Machine-learning estimates, not calculations

{"compound": "wurtzite AlN", "space_group": "P63mc", "system": "Mn on Al's site next to Na on Al's site", "method": "ML-predicted HSE", "E_bind for Mn(Al)× + Na(Al)′ -> (Mn(Al)-Na(Al))′ (positive if bound) [eV]": 1.12}
{"compound": "4H-carborundum", "system": "carbon-titanium pair (Cᵢ–Ti(Si))", "method": "estimated HSE", "remark": "shallow levels aren't counted", "E(-/2-) - E_VBM [eV]": 2.74}
{"compound": "wurtzite beryllia", "system": "vacancy-assisted diffusion of substitutional tungsten on beryllium sites, q = -2", "method": "ML-r²SCAN", "migration barrier [eV]": 2.51}
{"compound": "rutile stannic oxide", "system": "sodium-cadmium pair (Naᵢ–Cd(Sn))", "method": "ML-estimated HSE", "E_bind for neutral pair from neutral constituents (positive if bound) [eV]": 2.76}